Estimates only: a machine-learned model predicted what each named method would give, and no value below is a calculation or measurement. Some random noise has been added.

For a film of Cu(111) on ZrC(001) (rock salt structure) with Cl at a dose of 1.2e15 cm^-2 at the interface (remark: not checked against measurements), the interfacial work of separation (both surfaces relaxed, impurity retained by the one that binds it more strongly) expected from ML-predicted r2SCAN is about 1.74 J/m2.
Modelling Cu(001)/CrB-type TaB(111) with O at an areal density of 8.6 nm^-2 between film and substrate (remark: not checked against measurements) with ML-predicted r2SCAN, one finds that the relaxed adhesion energy (work per area to split the interface, minimized over which surface keeps the impurity) is 0.9 J/m².
According to ML-predicted r2SCAN, the work of separation for Co-ended CoSi(111) (FeSi structure) coated with Au(111), with a sheet density of 1.2e15 O atoms per cm² at the boundary (remark: not checked against measurements) equals 0.0 J/m².
For O-ended delafossite-type PtCoO2(0001) coated with Pd(001), with a sheet density of 9.7e14 N atoms per cm² at the boundary (remark: not checked against measurements), the relaxed interfacial work of separation at the ML-predicted r2SCAN level of theory is 0.3 J/m2.
The ML-predicted r2SCAN+rVV10 data give the relaxed separation work (lower of the values for leaving the impurity on the film or on the substrate) for the Ru(0001)/LaAlO3(10-10) (rhombohedral perovskite structure) interface with 7.9 S atoms per square nanometre (remark: this method failed a lab check: a work of adhesion's change between two substrates) as 0.7 J/m2.
For the W(110)/YF3(001) (β-YF3 structure) interface after the addition of Si at an areal density of 5.7 nm^-2 (remark: this method failed a lab check: a work of adhesion's change between two substrates), the relaxed film-substrate work of separation at the ML-predicted r2SCAN+rVV10 level of theory is 0.6 J/m².
The ML-predicted r2SCAN+rVV10 result for the relaxed film-substrate work of separation of Os(0001)/B-ended aluminium diboride-type TiB2(0001) with O at 0.67 monolayer coverage between film and substrate (remark: this method has passed no lab check, and failed one on pairs that react) is 1.0 J/m2.
